Estimates, from a fitted model

Columns: ML-estimated energy gap [eV]; ML-estimated thermal conductivity λ [W m⁻¹ K⁻¹]; ML-estimated formation enthalpy per atom [eV/atom]
Hf$_{2}$K$_{3}$P$_{5}$S$_{18}$ 2.80 1.03 -0.90
Ag$_{5}$P$_{0.9}$As$_{0.1}$S$_{4}$Br$_{2}$ 2.46 0.220 -0.32
Sc$_{2}$Cu$_{3}$Si$_{3}$O$_{12}$ (Ia$\bar{3}$d, No. 230) 3.14 4.93 -2.68
Ca$_{3}$S$_{2}$Se$_{0.98}$As$_{0.02}$ 4.07 7.4 -2.42
KB$_{0.9}$Sn$_{0.1}$O$_{2}$ 4.86 1.77 -2.47
Ta$_{2}$YNO$_{5}$ 2.54 2.57 -3.02
Sr$_{4}$Hf$_{2}$P$_{2}$Pb$_{2}$O$_{17}$ 3.30 1.25 -2.87
GaOsS 1.20 9.0 -0.49
Ag3SBr0.24I0.76 1.03 0.220 -0.20
Zn0.77Ni0.23O 3.47 8.1 -1.64
La2GeSO4 (Pbcm) 3.52 2.50 -3.01
Mg$_{2}$Al$_{1.4}$In$_{0.6}$Se$_{5}$ 2.71 1.85 -1.20
Ti$_{2}$YbNaS$_{6}$ 0.93 1.18 -1.64
Li$_{5}$IO$_{6}$ 4.16 2.68 -1.76
NaIn$_{0.88}$Fe$_{0.12}$O$_{2}$ (R$\bar{3}$m, No. 166) 2.92 4.26 -1.88
CaY$_{0.95}$Gd$_{0.05}$GaO$_{4}$ 5.20 3.92 -3.23
CrMnNdO$_{4}$ 2.63 3.10 -2.83
AuBe$_{2}$RbO$_{3}$Cl$_{2}$ 3.08 2.72 -1.84
Mg(LaS2)2 (Fd-3m) 2.90 1.79 -2.23
Na$_{4}$Hg$_{0.98}$Cd$_{0.02}$P$_{2}$ 1.46 1.77 -0.43
Zn$_{0.33}$Mg$_{0.67}$Ga$_{2}$O$_{4}$ 4.95 8.4 -2.42
Cs$_{2}$SnBr$_{2.63}$Cl$_{3.37}$ 3.70 0.59 -1.66
CuLiSBr 2.05 1.60 -0.91
AlCd$_{2}$AgTe$_{4}$ 1.63 1.07 -0.45
C$_{6}$Ge$_{6}$O$_{24}$H$_{12}$ 5.42 2.90 -1.33
Zn$_{0.92}$Cu$_{0.08}$O 2.98 13.0 -1.72
Cd$_{0.18}$Mg$_{0.82}$Se 3.33 3.25 -1.34
Tl1.85Rb0.15O (R-3m) 1.32 0.96 -0.66
CuBiSe$_{0.63}$S$_{0.37}$O 0.89 0.82 -0.75
MgGeGaN$_{3}$ 3.73 16.6 -0.75
Te0.2Se0.8 1.44 1.23 -0.01
LaRbGeS$_{4}$ 3.44 1.05 -1.53